compound & space group & system & functional & result \\
\hline
SrSeO$_4$ & #62 & - & ML-r²SCAN+U & hole mass 5.2 m_e \\
Ti$_3$Zn$_2$Ga$_2$Si$_2$WN$_{12}$ & #9 & temperature: 300 & ML-r2SCAN & mean lattice thermal conductivity with one isotope of each element at 300 K by the Boltzmann equation in r2SCAN 23.3 W/(m K) \\